Surrogate-model predictions

P63/mmc Ti2InN(0001) on Fm-3m HoTe(100); estimated r²SCAN+rVV10; work of separation: 2.33 J m⁻²
Cmcm Hf3AlN(001) on C2/m Y2Si2O7(110); estimated r²SCAN+rVV10 (remark: this method failed a lab check: work of separation); work of separation: 1.73 J m⁻²
Fm-3m HoTe(100) on P42/mnm CrO2(101); estimated r²SCAN+rVV10; work of separation: 2.64 J m⁻²
Nb$_{2}$AlC(0001)/ScTe(10$\bar{1}$0); estimated r²SCAN+rVV10; work of separation: 1.65 J m⁻²
Co$_{2}$MnAl(110)/Ba$_{2}$SnO$_{4}$(001); estimated r²SCAN+rVV10 (remark: this method failed a lab check: work of separation); work of separation: 0.97 J m⁻²
Gd$_{2}$BiO$_{2}$(101)/Ni(110); estimated r²SCAN+rVV10; work of separation: 2.23 J m⁻²
rhombohedral MoS$_{2}$(0001)/HfS$_{2}$(0001); estimated r²SCAN+rVV10; work of separation: 0.28 J m⁻²
Pm-3m TmIn3(100) on Fm-3m Pb(100); estimated r²SCAN+rVV10; work of separation: 1.28 J m⁻²
I41/amd Sn(100) on Cmcm SrSn(001); estimated r²SCAN+rVV10; work of separation: 1.05 J m⁻²
TiAl(101) on a TaN(110) (rock salt structure) substrate; estimated r²SCAN+rVV10 (remark: this method has passed no lab check, and failed one on pairs that react); work of separation: 3.81 J m⁻²
ZrRh$_{3}$(110)/FePt(001); estimated r²SCAN+rVV10; work of separation: 4.72 J m⁻²
ZrB$_{12}$(100)/LaGa$_{2}$(0001); estimated r²SCAN+rVV10; work of separation: 3.03 J m⁻²
ZnRh$_{2}$O$_{4}$(111)/MgRh$_{2}$O$_{4}$(111); estimated r²SCAN+rVV10; work of separation: 2.94 J m⁻²
Th(110)/PdSi(101); estimated r²SCAN+rVV10; work of separation: 2.87 J m⁻²
TiGe$_{2}$(111)/Ge$_{3}$N$_{4}$(10$\bar{1}$0); estimated r²SCAN+rVV10 (remark: this method failed a lab check: work of separation); work of separation: 2.74 J m⁻²
Pt$_{2}$Si(101)/TiSi$_{2}$(001) [Fddd]; estimated r²SCAN+rVV10; work of separation: 3.33 J m⁻²
Ta(110) on a Nb$_{2}$C(01$\bar{1}$2) (anti-CdI2 type) substrate; estimated r²SCAN+rVV10 (remark: this method has passed no lab check, and failed one on pairs that react); work of separation: 3.95 J m⁻²
I41/amd CaCrO4(100) on R-3m Ge4As2Te7(0001); estimated r²SCAN+rVV10; work of separation: 0.34 J m⁻²
Pd(111) on Nb2C(0001) (anti-CdI2 structure); estimated r²SCAN+rVV10 (remark: this method has passed no lab check, and failed one on pairs that react); work of separation: 5.4 J m⁻²
Ga$_{2}$AsP(100) [zincblende (110)]/SrH$_{2}$(100); estimated r²SCAN+rVV10; work of separation: 1.15 J m⁻²
Ag(001) on a TaN(001) (rock salt structure) substrate; estimated r²SCAN+rVV10 (remark: this method has passed no lab check, and failed one on pairs that react); work of separation: 1.75 J m⁻²
Mo(100)/ScPdSb(100); estimated r²SCAN+rVV10 (remark: this method failed a lab check: work of separation); work of separation: 3.61 J m⁻²
MoN(11$\bar{2}$0)/Ge$_{4}$As$_{2}$Te$_{7}$(0001); estimated r²SCAN+rVV10 (remark: this method failed a lab check: work of separation); work of separation: 1.53 J m⁻²
ZrB$_{2}$(0001)/KO(111); estimated r²SCAN+rVV10 (remark: this method failed a lab check: work of separation); work of separation: 0.7 J m⁻²